## PdSn on a ZnSe(001) substrate
ML-r2SCAN results
specific interfacial energy: 0.98 J/m²